| Formula | Functional | Remark | DC dielectric constant |
|---|---|---|---|
| glassy Zr14.9Ta10.1Ge6.6O68.4 | ML-DFT (r2SCAN) | a learned potential made the glass | 17.4 |
| glassy P26.6Hf2.3O71.1 | ML-DFT (r2SCAN) | a learned potential made the glass | 5.53 |
| glassy germanium-phosphorus-selenium-sulfur (21 at.% Ge, 5 at.% P, 70 at.% Se and 4 at.% S) | ML-DFT (r2SCAN) | a learned potential made the glass | 7.9 |
| amorphous Si53Nb40P7 oxide | ML-DFT (r2SCAN) | a learned potential made the glass | 8.1 |
| glassy Sn16.2In10.7La9.9O63.2 | ML-DFT (r2SCAN) | a learned potential made the glass | 17.4 |
| glassy Ti14.3Hf10.7Si8.3O66.7 | ML-DFT (r2SCAN) | a learned potential made the glass | 15.5 |
| glassy Ta13.3Nb7.8Zr6.9La2.1O69.8 | ML-DFT (r2SCAN) | a learned potential made the glass | 20.8 |
| amorphous Ba50Al30Ca11Si9 oxide | ML-DFT (r2SCAN) | a learned potential made the glass | 13.0 |